Machine-learning estimates, not calculations

At the estimated HSE06 level, interstitial Li adjacent to interstitial Co (Li_i–Co_i) in c-elemental silicon shows a binding energy E_b for Fermi level in the middle of the gap (positive means attraction) of -0.28 eV. According to ML-predicted HSE06, interstitial Ni adjacent to a substitutional Lu impurity at the W site (Ni_i–Lu_W) in tungstenite (tungsten(IV) sulfide) in P6_3/mmc has a binding energy E_b for neutral defects (positive means attraction) of 1.25 eV. At the estimated HSE06 level, In on Ga's site next to interstitial Li in β-Ga2O3 in C2/m shows a binding energy E_b for Fermi level in the middle of the gap (positive means attraction) of 0.03 eV. According to estimated HSE06, a substitutional W impurity at the La site adjacent to a substitutional Ge impurity at the La site (W_La–Ge_La) in hexagonal lanthanum sesquioxide has a binding energy E_b for (Ge_La-W_La)⁺² formed from Ge_La⁺¹ + W_La⁺¹ (positive means attraction) of 0.44 eV. At the ML-estimated HSE06 level, a substitutional Sc impurity at the Al site adjacent to a substitutional Fe impurity at the Al site (Sc_Al–Fe_Al) in wurtzite aluminium nitride in P6_3mc shows a binding energy E_b for Fermi level in the middle of the gap (positive means attraction) of 0.05 eV. According to estimated HSE06, a substitutional Re impurity at the Ga site adjacent to a substitutional C impurity at the Ga site (Re_Ga–C_Ga) in wurtzite gallium mononitride in P6_3mc has a binding energy E_b for (C_Ga-Re_Ga)⁺² formed from C_Ga⁺¹ + Re_Ga⁺¹ (positive means attraction) of 0.26 eV. According to surrogate HSE06, a missing Si atom adjacent to a substitutional Be impurity at the Ge site (v_Si–Be_Ge) in zinc blende Si0.5Ge0.5 (ordered alloy structure) has a binding energy E_b for (Be_Ge-v_Si)⁻² formed from Be_Ge⁻² + v_Si⁰ (positive means attraction) of 0.45 eV. According to estimated HSE06, a substitutional Sr impurity at the Hf site adjacent to a substitutional Na impurity at the Hf site (Sr_Hf–Na_Hf) in ordered Hf0.5Zr0.5O2 in Pc (ordered alloy structure) has a binding energy E_b for (Na_Hf-Sr_Hf)⁻¹ formed from Na_Hf⁻¹ + Sr_Hf⁰ (positive means attraction) of 1.1 eV. According to estimated HSE06, As on O's site next to interstitial N in α-quartz SiO2 in P3221 has a binding energy E_b for (As_O-N_i)⁺⁴ formed from As_O⁺² + N_i⁺² (positive means attraction) of 1.12 eV. According to ML-HSE06, interstitial Li adjacent to a substitutional Si impurity at the Cu site (Li_i–Si_Cu) in Cu2O (red copper oxide) in Pn-3m has a binding energy E_b for (Si_Cu-Li_i)⁺¹ formed from Si_Cu⁰ + Li_i⁺¹ (positive means attraction) of 0.19 eV. At the ML-HSE06 level, Be on B's site next to Ti on B's site in h-BN in P63/mmc shows a binding energy E_b for neutral defects (positive means attraction) of 3.53 eV. At the ML-HSE06 level, interstitial Mn adjacent to a substitutional K impurity at the Mg site (Mn_i–K_Mg) in B1 magnesium monoxide shows a binding energy E_b for neutral defects (positive means attraction) of 4.52 eV. According to ML-predicted HSE06, a substitutional P impurity at the O site adjacent to a substitutional Be impurity at the Hf site (P_O–Be_Hf) in m-hafnium(IV) oxide has a binding energy E_b for (Be_Hf-P_O)⁺¹ formed from Be_Hf⁻² + P_O⁺³ (positive means attraction) of 4.23 eV. According to estimated HSE06, Ge on Si's site next to interstitial K in β-Si3N4 in P63/m has a binding energy E_b for (Ge_Si-K_i)⁻¹ formed from Ge_Si⁻² + K_i⁺¹ (positive means attraction) of 2.03 eV. According to ML-estimated HSE06, a substitutional Zr impurity at the Zn site adjacent to a substitutional N impurity at the O site (Zr_Zn–N_O) in InGaZnO4 (indium gallium zinc oxide) in P2/m (ordered alloy structure) has a binding energy E_b for (N_O-Zr_Zn)⁺² formed from N_O⁰ + Zr_Zn⁺² (positive means attraction) of -0.17 eV. At the ML-estimated HSE06 level, Cl on As's site next to Se on As's site in cubic BAs in F-43m shows a binding energy E_b for neutral defects (positive means attraction) of 0.49 eV. At the surrogate HSE06 level, a substitutional Ti impurity at the Hf site adjacent to a substitutional Sn impurity at the Si site (Ti_Hf–Sn_Si) in hafnon (hafnium(IV) silicate) shows a binding energy E_b for (Sn_Si-Ti_Hf)⁻³ formed from Sn_Si⁻² + Ti_Hf⁻¹ (positive means attraction) of -0.09 eV. At the surrogate HSE06 level, interstitial H adjacent to substitutional Te (H_i–Te_Ge) in diamond-cubic germanium in Fd-3m shows a binding energy E_b for (Te_Ge-H_i)⁺¹ formed from Te_Ge⁺² + H_i⁻¹ (positive means attraction) of 1.3 eV. At the ML-predicted HSE06 level, a substitutional Na impurity at the Ga site adjacent to a substitutional Cd impurity at the Ga site (Na_Ga–Cd_Ga) in CuAu-I ordered In0.5Ga0.5As (ordered alloy structure) shows a binding energy E_b for (Cd_Ga-Na_Ga)⁰ formed from Cd_Ga⁻¹ + Na_Ga⁰ + h⁺ (positive means attraction) of 0.25 eV. According to estimated HSE06, Te on O's site next to interstitial Be in bixbyite In2O3 in Ia-3 has a binding energy E_b for (Te_O-Be_i)⁺⁴ formed from Te_O⁺² + Be_i⁺² (positive means attraction) of -0.91 eV. According to surrogate HSE06, interstitial Na adjacent to antisite Ga on the Sb sublattice (Na_i–Ga_Sb) in zinc blende gallium(III) antimonide in F-43m has a binding energy E_b for (Ga_Sb-Na_i)⁰ formed from Ga_Sb⁻¹ + Na_i⁺¹ (positive means attraction) of 0.45 eV. According to ML-HSE06, a missing Si atom adjacent to a substitutional Na impurity at the Si site (v_Si–Na_Si) in 4H-carborundum in P6_3mc has a binding energy E_b for (Na_Si-v_Si)⁻⁴ formed from Na_Si⁻³ + v_Si⁻¹ (positive means attraction) of -0.81 eV. According to ML-predicted HSE06, interstitial K adjacent to a substitutional B impurity at the In site (K_i–B_In) in zinc blende indium monophosphide has a binding energy E_b for Fermi level at the conduction band minimum (positive means attraction) of 0.07 eV. At the ML-estimated HSE06 level, a substitutional Sc impurity at the Zn site adjacent to a substitutional Cl impurity at the Se site (Sc_Zn–Cl_Se) in zinc blende ZnSe shows a binding energy E_b for (Cl_Se-Sc_Zn)⁺² formed from Cl_Se⁺¹ + Sc_Zn⁺¹ (positive means attraction) of -0.35 eV. At the ML-HSE06 level, interstitial Fe adjacent to substitutional B (Fe_i–B_C) in cubic diamond (carbon) shows a binding energy E_b for (B_C-Fe_i)⁺¹ formed from B_C⁻¹ + Fe_i⁺² (positive means attraction) of 2.97 eV. At the ML-HSE06 level, interstitial H adjacent to a substitutional Ti impurity at the Y site (H_i–Ti_Y) in cubic yttrium sesquioxide shows a binding energy E_b for (Ti_Y-H_i)⁻² formed from Ti_Y⁻¹ + H_i⁻¹ (positive means attraction) of -0.21 eV. At the ML-estimated HSE06 level, a substitutional Sn impurity at the Zn site adjacent to a substitutional P impurity at the O site (Sn_Zn–P_O) in wurtzite zinc monoxide in P6_3mc shows a binding energy E_b for (P_O-Sn_Zn)⁺¹ formed from P_O⁻¹ + Sn_Zn⁺² (positive means attraction) of 1.64 eV. At the ML-estimated HSE06 level, a substitutional Mg impurity at the Al site adjacent to a substitutional C impurity at the O site (Mg_Al–C_O) in theta-aluminum(III) oxide shows a binding energy E_b for (C_O-Mg_Al)⁻¹ formed from C_O⁰ + Mg_Al⁻¹ (positive means attraction) of -0.26 eV. At the estimated HSE06 level, a substitutional Y impurity at the Sn site adjacent to a substitutional In impurity at the Sn site (Y_Sn–In_Sn) in romarchite (tin(II) oxide) shows a binding energy E_b for Fermi level at the valence band maximum (positive means attraction) of 0.24 eV. According to ML-predicted HSE06, I on S's site next to Si on Zn's site in zinc-blende ZnS in F-43m has a binding energy E_b for Fermi level in the middle of the gap (positive means attraction) of -0.8 eV. At the ML-HSE06 level, a substitutional Sb impurity at the Ga site adjacent to a substitutional Cu impurity at the Ga site (Sb_Ga–Cu_Ga) in zinc blende gallium monoarsenide shows a binding energy E_b for (Cu_Ga-Sb_Ga)⁰ formed from Cu_Ga⁻² + Sb_Ga⁺² (positive means attraction) of 1.11 eV. At the ML-HSE06 level, a missing O atom adjacent to a substitutional W impurity at the Ti site (v_O–W_Ti) in anatase titanium(IV) oxide shows a binding energy E_b for neutral defects (positive means attraction) of 0.16 eV.